Values estimated by a neural network for possibly hypothetical materials (not simulated directly):

Formula; Space group; Theory; Mean electron effective mass [electron masses]
NiFeSi2O6; C2/c, No. 15; ML-r2SCAN+U; 14.4